A machine-learned model estimated all of the following values to approximate the stated functional; they are not calculations or measurements. Some random noise has been added.

Note on substitutional As where Mg meets Si(110) (remark: an idealized interface): energy of segregation (dopant at the optimal interface site minus dopant in the semiconductor) with ML-predicted r2SCAN is -1.1 eV.
The ML-predicted r2SCAN prediction for the bulk-to-interface segregation energy of an interstitial Au atom sitting between the alpha-FeSi2 film and the Si(001) surface (remark: an idealized interface) is about -2.6 eV.
The ML-predicted r2SCAN result for the best-site segregation energy (interface minus semiconductor interior) of a single Bi atom replacing Si at the buried interface of amorphous Sc0.9Al0.1O1.5-covered Si(001) (remark: an idealized interface; a learned potential made the glass) is -0.5 eV.
In ML-predicted r2SCAN, the interfacial segregation energy (energy at the preferred interface site, taking the semiconductor interior as zero) associated with one Cl atom in an interstitial position in the interfacial region of VGe2/SiGe(001) (remark: an idealized interface) is -3.6 eV.
